Wherever a method is named below, the value is a machine-learned estimate of what it would give, not a calculation or measurement. Some random noise has been added.

Note that the ML-predicted HSE binding energy (positive if they attract) (between neutral defects) for substitutional Se on the O site complexed with an interstitial N atom in θ-aluminum oxide is -0.2 eV.
At the ML-predicted r²SCAN level, the bulk-to-interface segregation energy for S on a host lattice site in the interfacial region of LaOs2/silicon(111) (remark: an idealized interface) is -2.7 eV.
Applied to the C_S substitutional defect and Ba substituting for W in adjacent positions in the 1L tungsten disulfide lattice (remark: all defects neutral), ML-predicted HSE gives the defect-pair binding energy as 2.9 eV.
When a substitutional F atom complexed with a substitutional B atom in diamond-cubic Ge (Fd-3m) is treated with ML-predicted HSE, the Eb for neutral pair from neutral constituents (positive = bound) is 0.7 eV.
Evaluating the pair binding energy for neutral pair from neutral constituents (positive if bound) for a F(Si)-Ni(i) pair in diamond cubic Si with ML-predicted HSE gives about 2.4 eV.
The short answer is that the ML-predicted r²SCAN work of separation (relaxed separated slabs minus the joined interface, per unit area, with the impurity on its preferred side) for B-terminated zirconium diboride (0001) coated with ruthenium aluminide (110), with F at an areal density of 8.4 nm^-2 at the boundary (remark: not checked against measurements) is 0.5 J/m².
When the indium(101)/vanadium nitride (001) stack with 1.36 ML of Si between the layers (remark: this method has passed no lab check, and failed one on pairs that react) is treated with ML-predicted r2SCAN+rVV10, the relaxed separation energy per unit area is about 1.2 J/m².
Property: binding energy of the complex (neutral pair from neutral constituents, energy cost of separating the pair); system: Sr(Hf)–Co(Hf) in m-HfO₂; ML-predicted HSE value: about 0.4 eV.
In this work, the complex binding energy (> 0 is attractive) for neutral pair from neutral constituents for Cd on B's site next to interstitial Ta in BN (F-43m) at the ML-predicted HSE level is 4.25 eV.
Entry for As on F's site next to interstitial Cu in CaF2 (Fm-3m): ML-predicted HSE complex binding energy for neutral defects (> 0 is attractive) = 5.1 eV.
The predicted bulk-to-interface segregation energy for substitutional Te on the Si site at the boundary between silicon(001) and a film of europium (remark: an idealized interface), using ML-predicted r²SCAN, is about -5.1 eV.
Turning to niobium(110) in contact with baddeleyite-type hafnium oxide (-111) across an interface containing a sheet density of 5.7e14 Cr atoms per cm² (remark: this method failed a lab check: a work of adhesion's change between two substrates), the ML-predicted r2SCAN+rVV10 relaxed interfacial work of separation amounts to 1.7 J/m².
Modelling palladium(111) on molybdenum dioxide (-101) with 6.2e14 F atoms per square centimetre where the two meet (remark: this method has passed no lab check, and failed one on pairs that react) with ML-predicted r2SCAN+rVV10, one finds that the relaxed work of adhesion is about 1.58 J/m².
For interstitial vanadium sitting between the HfSn film and the silicon(001) surface (remark: an idealized interface), the segregation energy per atom (most stable interface position minus a position inside the semiconductor) expected from ML-predicted r²SCAN is -2.7 eV.
The value we adopt for the ML-predicted r²SCAN interface segregation energy (referenced to the dopant inside the semiconductor, negative if the best interface site attracts it) of the chromium/SiGe(110) interface with Te at a site normally held by Si (remark: an idealized interface) is -1.28 eV.
The ML-predicted HSE result for the binding energy (positive if they attract) (between neutral defects) of Co on Ti's site next to S on O's site in anatase TiO2 (I41/amd) is 1.3 eV.
